Estimates, from a fitted model

Columns: ML-estimated refractive index; ML-estimated thermal conductivity λ [W/(m K)]
P2_1/c CdH12O14S2Tl2: 1.61, 0.76
CrISm8Te13: 3.57, 0.64
Rb2La3TeF15: 1.52, 0.87
Cd2Li2O12S3: 1.61, 1.90
BrF6O2V: 1.60, 1.06
I-42m Tl3LaO8: 2.33, 1.94
F13N3Sb2Zn2: 1.43, 1.27
BiNaO8Si3: 1.72, 1.52